# Properties predicted by machine learning for possibly hypothetical materials

Calculations on molybdenum trioxide (MoO3) (space group P63) with ML-DFT (r2SCAN) yield a ⟨ħω_LO⟩ of 82.7 meV.
Calculations on BiZrSe (space group P3m1) with ML-r2SCAN+rVV10 yield a Young's modulus of 50 GPa.
With ML-r2SCAN+rVV10, we obtain for La2SbSe (space group P4/mmm) a solar absorptance at zero transmittance of 62.9 %.
With ML-DFT (r2SCAN), we obtain for P2Pd3Au4 (space group Pnma) an rms Fermi velocity ⟨v_F²⟩^(1/2) of 4.68 ×10⁵ m/s.